# Learned estimates of DFT results

ML-HSE06 with spin–orbit coupling run on GaP0.25As0.75/Al0.8125In0.1875As heterojunction, coherently strained to (110)-oriented InP (remark: this method failed a lab check) finished: valence band offset (GaAs0.75P0.25 relative to In0.1875Al0.8125As) = 0.43 eV